These calculated values have been blurred a little, so none is exact.

Our approximate r²SCAN+rVV10 with HSE06 band edges estimate of the valence band discontinuity ΔE_v (positive if higher in WS₂) for GeSe on WS2 (remark: this method failed a lab check: barrier for holes) is about -0.8 eV.
Approximate r²SCAN+rVV10 with HSE06 band edges | monolayer InSe stacked on monolayer CdPSe₃ (remark: this method failed a lab check: barrier for holes) | valence band discontinuity ΔE_v (positive if higher in CdPSe₃) | 0.37 eV
For monolayer HfSe₂ stacked on monolayer SnS (remark: this method failed a lab check: barrier for holes), approximate r²SCAN+rVV10 with HSE06 band edges gives the valence band discontinuity ΔE_v (positive if higher in SnS) as about 0.67 eV.
For reference, the approximate r²SCAN+rVV10 with HSE06 band edges valence band discontinuity ΔE_v (positive if higher in WS₂) for monolayer PtSTe stacked on monolayer WS₂ (remark: this method failed a lab check: barrier for holes) is -0.9 eV.
For monolayer MoSi₂N₄ stacked on monolayer HfSe₃ (remark: this method failed a lab check: barrier for holes), the valence band discontinuity ΔE_v (positive if higher in HfSe₃) at the approximate r²SCAN+rVV10 with HSE06 band edges level of theory is about 0.76 eV.
With exchange and correlation described by approximate r²SCAN+rVV10 with HSE06 band edges, the valence band discontinuity ΔE_v (positive if higher in HfSe₂) for monolayer HfSe₃ stacked on monolayer HfSe₂ (remark: this method failed a lab check: barrier for holes) is 0.0 eV.
Based on approximate r²SCAN+rVV10 with HSE06 band edges, the valence band discontinuity ΔE_v (positive if higher in PtSTe) for monolayer LaOBr stacked on monolayer PtSTe (remark: this method failed a lab check: barrier for holes) is estimated at 3.0 eV.
In approximate r²SCAN+rVV10 with HSE06 band edges, the valence band discontinuity ΔE_v (positive if higher in Sb₂Te₃) associated with monolayer GaS stacked on monolayer Sb₂Te₃ (remark: this method failed a lab check: barrier for holes) is about 1.8 eV.
